| Crystal | Space group | System | Functional | Remark | Valence band maximum below the vacuum level [eV] |
|---|---|---|---|---|---|
| C4H3KN2O4 (110) surface | C2/c, monoclinic | from the bulk band edges | ML-DFT-HSE06 | - | 6.6 |
| ThRhSb (110) surface | F-43m, cubic | from the bulk band edges | ML-DFT-HSE06 | - | 3.9 |
| Fr3PdH5 (201) surface | P4/mbm, tetragonal | from the bulk band edges | ML-DFT-r2SCAN | - | 3.6 |
| CuSc7O12 (01-12) surface | R3, rhombohedral | from the bulk band edges | ML-r²SCAN+U | - | 5.8 |
| Rb2CuVCl6 | C2/m | (100) surface, from the bulk band edges | ML-DFT-HSE06 | - | 6.0 |
| Gd3MnO6 (01-1) surface | P-1, triclinic | from the bulk band edges | ML-DFT-HSE06 | - | 6.0 |
| KRbPt2Se2O2 (120) surface | P2, monoclinic | from the bulk band edges | ML-DFT-r2SCAN | - | 4.4 |
| KAc(SO4)2 (01-1) surface | P-1, triclinic | from the bulk band edges | ML-DFT-HSE06 | - | 8.6 |
| BaSr3Pb4O12 | I4mm | (100) surface, from the bulk band edges | ML-DFT-r2SCAN | - | 5.7 |
| double perovskite Ba2ErSbO6 (210) surface | - | from the bulk band edges | ML-r²SCAN+U | 4f levels left out | 5.0 |
| RbTlGa2Te3 (10-2) surface | P2/m, monoclinic | from the bulk band edges | ML-DFT-HSE06 | - | 4.3 |
| YTlCr3O12 (111) surface | Fddd, orthorhombic | from the bulk band edges | ML-DFT-r2SCAN | - | 8.2 |
| Pb3SCl3Br (100) surface | P21/m, monoclinic | from the bulk band edges | ML-r²SCAN+rVV10 | - | 6.7 |
| Zn3(PO4)2 | P21/c | (001) surface, from the bulk band edges | ML-DFT-r2SCAN | - | 7.4 |
| ZnInPuF6 (001) surface | C2, monoclinic | from the bulk band edges | ML-r²SCAN+U | - | 4.9 |
| TaAsO4 (011) surface | P21/m, monoclinic | from the bulk band edges | ML-DFT-HSE06 | - | 8.0 |
| P6H3C2S3 (011) surface | Pc, monoclinic | from the bulk band edges | ML-DFT-HSE06 | - | 6.0 |
| Pm2Ti2O7 | P21 | (100) surface, from the bulk band edges | ML-DFT-r2SCAN | 4f levels left out | 6.2 |
| Zn2Al2S5 | C2 | (100) surface, from the bulk band edges | ML-DFT-HSE06 | - | 7.5 |
| SrO2 (1-10) surface | P1, triclinic | from the bulk band edges | ML-DFT-r2SCAN | - | 4.1 |
| BaGa2O4 (010) surface | Pmmn, orthorhombic | from the bulk band edges | ML-DFT-HSE06 | - | 5.1 |
| Y2Te2O7 | C2/m | (111) surface, from the bulk band edges | ML-DFT-HSE06 | - | 6.2 |
| SrCu2(BO3)2 | I4/mcm | (001) surface, from the bulk band edges | ML-DFT-HSE06 | - | 4.2 |
| ullmannite-type BiIrSe (100) surface | - | from the bulk band edges | ML-DFT-HSE06 | - | 5.1 |